Machine-learning estimates, not calculations

ML-estimated HSE06 predicts that a vacancy left by a missing Ge atom adjacent to the Co_Ge substitutional defect in diamond-cubic Ge [Fd-3m] (remark: shallow levels aren't counted) has a E(0/-1) − E_VBM of 0.11 eV.